Estimated by a model fitted to DFT

Formula  Symmetry  System  Functional  Remark  Result
alpha-Al<sub>2</sub>O<sub>3</sub>  -  defect pair of iron incorporated on the aluminum sublattice and phosphorus incorporated on the aluminum sublattice  ML-hybrid DFT (HSE06)  -  binding energy for Fermi energy at the conduction band edge (positive means attraction) -0.68 eV
baddeleyite (ZrO<sub>2</sub>)  -  defect pair of barium incorporated on the zirconium sublattice and magnesium incorporated on the zirconium sublattice  ML-predicted hybrid DFT (HSE06)  shallow levels aren't counted  E(4−/2−) - E<sub>VBM</sub> 2.48 eV
2H-WS2  P63/mmc  Cl on S's site next to La on W's site  estimated hybrid DFT (HSE06)  -  binding energy for Fermi energy at mid-gap (positive means attraction) 1.31 eV
wurtzite ZnO  P63mc  B on Zn's site next to interstitial C  ML-hybrid DFT (HSE06)  -  binding energy for Fermi energy at the valence band edge (positive means attraction) 0.37 eV
ordered Hf<sub>0.5</sub>Zr<sub>0.5</sub>O<sub>2</sub>  Pc, No. 7  defect pair of silicon incorporated on the oxygen sublattice and a sodium interstitial defect, an ordered alloy  surrogate hybrid DFT (HSE06)  shallow levels aren't counted  E(5+/7+) - E<sub>VBM</sub> 2.18 eV
HfO2  Pca21  Cu on Hf's site next to Sc on Hf's site  ML-estimated hybrid DFT (HSE06)  shallow levels aren't counted  E(0/1+) - E<sub>VBM</sub> 0.63 eV
wurtzite AlN  -  defect pair of hafnium incorporated on the aluminum sublattice and a carbon interstitial defect  surrogate hybrid DFT (HSE06)  -  binding energy for neutral pair from neutral constituents (positive means attraction) 2.93 eV
h-BN  -  defect pair of a chromium interstitial defect and a copper interstitial defect  ML-estimated hybrid DFT (HSE06)  -  binding energy for neutral pair from neutral constituents (positive means attraction) 2.09 eV
zinc-blende GaAs  F-43m, No. 216  defect pair of tellurium incorporated on the arsenic sublattice and a carbon interstitial defect  surrogate hybrid DFT (HSE06)  -  binding energy for Te<sub>As</sub> (q = +1) + C<sub>i</sub> (q = -1) + e⁻ → (Te<sub>As</sub>-C<sub>i</sub>) (q = -1) (positive means attraction) 0.64 eV
c-Si  -  defect pair of a copper interstitial defect and a lithium interstitial defect  ML-predicted hybrid DFT (HSE06)  shallow levels aren't counted  E(1+/2+) - E<sub>VBM</sub> 0.6 eV
β-Si<sub>3</sub>N<sub>4</sub>  -  defect pair of gallium incorporated on the nitrogen sublattice and lanthanum incorporated on the silicon sublattice  estimated hybrid DFT (HSE06)  shallow levels aren't counted  E(0/1+) - E<sub>VBM</sub> 2.34 eV
CuAu-I ordered In<sub>0.5</sub>Ga<sub>0.5</sub>As  -  defect pair of magnesium incorporated on the gallium sublattice and nitrogen incorporated on the arsenic sublattice, an ordered alloy  estimated hybrid DFT (HSE06)  -  binding energy for Mg<sub>Ga</sub> (q = -1) + N<sub>As</sub> (q = 0) → (Mg<sub>Ga</sub>-N<sub>As</sub>) (q = -1) (positive means attraction) 0.76 eV
diamond-cubic C  -  vacancy-mediated magnesium diffusion on the carbon sublattice, -1 charge state  ML-estimated hybrid DFT (HSE06)  -  migration barrier 8.38 eV
InGaZnO<sub>4</sub>  P2/m, No. 10  defect pair of magnesium incorporated on the indium sublattice and nitrogen incorporated on the oxygen sublattice, an ordered alloy  ML-estimated hybrid DFT (HSE06)  -  binding energy for Mg<sub>In</sub> (q = 0) + N<sub>O</sub> (q = +4) → (Mg<sub>In</sub>-N<sub>O</sub>) (q = +4) (positive means attraction) 2.07 eV
4H-SiC  P63mc  Ag on Si's site next to F on Si's site  surrogate hybrid DFT (HSE06)  -  binding energy for Ag<sub>Si</sub> (q = 0) + F<sub>Si</sub> (q = +1) → (Ag<sub>Si</sub>-F<sub>Si</sub>) (q = +1) (positive means attraction) 2.13 eV
beta-Ga2O3  C2/m  Sb on Ga's site next to Sb on Ga's site  ML-hybrid DFT (HSE06)  -  binding energy for Sb<sub>Ga</sub> (q = +2) + Sb<sub>Ga</sub> (q = +2) → (Sb<sub>Ga</sub>-Sb<sub>Ga</sub>) (q = +4) (positive means attraction) -1.3 eV
alpha-SnO  P4/nmm  Nb on Sn's site next to a vacancy of Sn  ML-predicted hybrid DFT (HSE06)  -  binding energy for neutral pair from neutral constituents (positive means attraction) 1.33 eV
YOF  R-3m  Pd migration by the interstitial mechanism, rhombohedral, charge 0  estimated DFT (r2SCAN)  -  migration barrier 1.29 eV
rock-salt TaC  -  vacancy-mediated yttrium diffusion on the carbon sublattice  ML-estimated DFT (r2SCAN)  -  migration barrier 4.22 eV
rhombohedral LaAlO<sub>3</sub>  R-3c, No. 167  defect pair of indium incorporated on the aluminum sublattice and tin incorporated on the lanthanum sublattice  ML-estimated hybrid DFT (HSE06)  shallow levels aren't counted  E(1+/2+) - E<sub>VBM</sub> 0.18 eV
cubic ZnTe  -  defect pair of sodium incorporated on the zinc sublattice and a vanadium interstitial defect  estimated hybrid DFT (HSE06)  shallow levels aren't counted  E(1−/0) - E<sub>VBM</sub> 2.17 eV
TiO2  I41/amd  H migration by the interstitial mechanism, anatase, charge -1  ML-predicted DFT (r2SCAN)  -  migration barrier 0.74 eV
rhombohedral LiTaO<sub>3</sub>  -  interstitial sodium (Na<sub>i</sub>) diffusion, +1 charge state  ML-predicted DFT (r2SCAN)  -  migration barrier 1.44 eV
zinc-blende GaP  F-43m  Ca on Ga's site next to Ca on Ga's site  estimated hybrid DFT (HSE06)  shallow levels aren't counted  E(2−/1−) - E<sub>VBM</sub> 0.36 eV
hafnon (HfSiO<sub>4</sub>)  -  defect pair of zinc incorporated on the silicon sublattice and a carbon interstitial defect  ML-estimated hybrid DFT (HSE06)  shallow levels aren't counted  E(1−/0) - E<sub>VBM</sub> 4.04 eV
alpha-quartz SiO2  P3221  interstitial C next to interstitial Na  estimated hybrid DFT (HSE06)  -  binding energy for neutral pair from neutral constituents (positive means attraction) 3.77 eV
bixbyite In<sub>2</sub>O<sub>3</sub>  -  interstitial nickel (Ni<sub>i</sub>) diffusion, neutral  ML-predicted hybrid DFT (HSE06)  -  migration barrier 1.04 eV
WC-type TaN  -  vacancy-mediated boron diffusion on the nitrogen sublattice  ML-DFT (r2SCAN)  -  migration barrier 4.49 eV
cubic GaSb  -  defect pair of carbon incorporated on the gallium sublattice and phosphorus incorporated on the gallium sublattice  estimated hybrid DFT (HSE06)  shallow levels aren't counted  E<sub>CBM</sub> - E(1+/3+) 0.67 eV
fluorite-type NiSi<sub>2</sub>  -  vacancy-mediated beryllium diffusion on the nickel sublattice  ML-estimated DFT (r2SCAN)  -  migration barrier 3.02 eV
bixbyite Sc<sub>2</sub>O<sub>3</sub>  -  interstitial arsenic (As<sub>i</sub>) diffusion, +3 charge state  ML-estimated DFT (r2SCAN)  -  migration barrier 2 eV
zinc-blende CdTe  F-43m  C on Te's site next to Zn on Cd's site  ML-hybrid DFT (HSE06)  -  binding energy for C<sub>Te</sub> (q = +2) + Zn<sub>Cd</sub> (q = 0) → (C<sub>Te</sub>-Zn<sub>Cd</sub>) (q = +2) (positive means attraction) 0.13 eV